Learned estimates of DFT results for known or invented materials (not simulated directly)

When hexagonal TaY (space group P6_3/mmc, #194) is calculated with ML-r2SCAN+rVV10, the heat of formation is 0.2 eV per atom.

We ran ML-r²SCAN on the (100) surface of MnRu2O6 (space group P42/mnm) and found that its E_surf is 1.5 J m-2.

We ran ML-r²SCAN on Rh with In in solid solution (650 K) and found that its free energy of grain boundary segregation is -0.5 eV.

We ran ML-RPBE on the (021) surface plane of orthorhombic CuRh3B2 (space group Ibam, #72) and found that its RPBE-calculated hydrogen adsorption energy ΔE_H* is -0.4 eV.

We ran ML-HSE06 + SOC on the junction between In0.1875Al0.0625Ga0.75N and In0.0625Al0.625Ga0.3125N on a (0001) GaN substrate (remark: this method failed a lab check) and found that its barrier height for holes going from the first layer to the second layer is 0.5 eV.

We ran ML-r²SCAN on amorphous Y67Zr18Ti15 (remark: a learned potential made the glass) and found that its formation energy per atom is 0.2 eV per atom.

We ran ML-HSE on glassy Si0.12Te0.78S0.1 (remark: a learned potential made the glass) and found that its estimated electronic gap not counting tail states is 1.4 eV.

When rhombohedral ZnGe3O7 (space group R-3, #148) is calculated with ML-r2SCAN+U and HSE06, the total (electronic + ionic) dielectric constant is 10.

We ran ML-GGA-PBEsol on Ag6AlSi (space group P4/mmm) and found that its bulk resistivity at room temperature is 8 μΩ·cm.

We ran ML-r2SCAN+rVV10 with HSE06 band edges on the interface between TiAl(101) and SrO(001) and found that its Schottky barrier Φn is 1.0 eV.

When rhombohedral Rh3Sc3La10S16 (space group R-3m, #166) is calculated with ML-r²SCAN, the bulk modulus K is 80 GPa.

We ran ML-r2SCAN+rVV10 on orthorhombic Sc6RbFrTe5Se5 (space group Pca2_1, #29) and found that its total (electronic + ionic) dielectric constant is 16.

When the (010) surface plane of orthorhombic CH3CsN2O (space group P2_12_12_1, #19) (from the bulk band edges) is calculated with ML-HSE, the IP is 5.7 eV.

We ran ML-r²SCAN on the (110) surface of Y6Cr2O (space group Fm-3m) and found that its workfunction is 3.1 eV.

We ran ML-r2SCAN+rVV10 with HSE06 band edges on the Mo_Sb defect in monoclinic KSb2 (space group C2/m, #12) (remark: further charges may be stable) and found that its (1+/0) defect level above the top of the valence band is 0.1 eV.

We ran ML-r²SCAN on tetragonal Y2Ba3O5Se (space group P4/mmm, #123) and found that its hole effective mass is 1.2 m₀.